Surrogate-model predictions

β-Ga2O3, Ta on the Ga sublattice and a single N atom replacing O on neighbouring sites
functional: surrogate HSE06
remark: shallow levels aren't counted
+4/+3 level, VBM-referenced: 0.33 eV

ferroelectric orthorhombic HfO2, Be_Hf-C_O complex
functional: ML-HSE06
charge-neutral pair binding energy: 6.04 eV